Surrogate-model predictions

At the ML-r2SCAN+rVV10 level, a cubic SiC2N4(100)/orthorhombic TlI(001) stack shows a work of separation W_sep of 0.3 J m-2.
At the ML-r2SCAN+rVV10 level, a cubic Nb3Al2C(100)/tetragonal HfSiS(001) stack shows a work of separation W_sep of 1.65 J m-2.
According to ML-r2SCAN+rVV10, Pm-3m Cu3Au(100) on I4/mmm In(001) has a work of separation W_sep of 2.29 J m-2.
At the ML-r2SCAN+rVV10 level, a hexagonal Cr2AlC(0001)/tetragonal CuAlS2(103) stack (remark: this method failed a lab check: work of separation) shows a work of separation W_sep of 2.83 J m-2.